Estimated by a model fitted to DFT

[ML-estimated HSE06] monoclinic HfO₂, Sr–Te complex (Sr_Hf–Te_O) (remark: shallow levels aren't counted): (2+/0) defect level above the top of the valence band = 1.88 eV
[surrogate HSE06] beta-Ga₂O₃, C–C complex (C_O–Cᵢ) (remark: shallow levels aren't counted): (4+/2+) defect level above the top of the valence band = 1.63 eV
[estimated HSE06] 3C-SiC, As–B complex (As_C–B_Si): Eb ((As_C–B_Si)• from As_C• + B_Si×, positive means attraction) = 1.34 eV
[estimated HSE06] sapphire (Al₂O₃), Mg–P complex (Mg_Al–P_O): Eb ((Mg_Al–P_O)′′ from Mg_Al′ + P_O′, positive means attraction) = -0.61 eV
[ML-HSE06] wurtzite GaN (P63mc), Ti on Ga's site next to interstitial F: Eb (neutral defects, positive means attraction) = 3.15 eV
[estimated HSE06] 2H-MoS2 (P63/mmc), Ca on Mo's site next to a vacancy of S: Eb ((Ca_Mo–Va_S)× from Ca_Mo× + Va_S×, positive means attraction) = 1.46 eV
[ML-predicted HSE06] wurtzite ZnO, P–Fe complex (P_Zn–Feᵢ): Eb ((P_Zn–Feᵢ)•• from P_Zn• + Feᵢ•, positive means attraction) = 0.08 eV
[ML-HSE06] CuAu-I ordered InGaAs2 (P-4m2), La on Ga's site next to Mg on Ga's site, an ordered alloy: Eb (neutral defects, positive means attraction) = 0.05 eV
[ML-predicted HSE06] monoclinic ZnGaInO₄ (P2/m), F–P complex (F_O–P_In), ordered mixed crystal: Eb ((F_O–P_In)• from F_O• + P_In×, positive means attraction) = 0.53 eV
[ML-HSE06] B1 MgO, Fe–Sn complex (Fe_Mg–Sn_Mg) (remark: shallow levels aren't counted): (3+/2+) defect level above the top of the valence band = 2.47 eV
[ML-predicted HSE06] diamond-cubic Ge, Ga–Na complex (Ga_Ge–Naᵢ): Eb ((Ga_Ge–Naᵢ)× from Ga_Ge′ + Naᵢ•, positive means attraction) = 0.4 eV
[surrogate HSE06] C-type Sc₂O₃, Mn–Zr complex (Mn_Sc–Zr_Sc) (remark: shallow levels aren't counted): (−/3−) defect level above the top of the valence band = 5.6 eV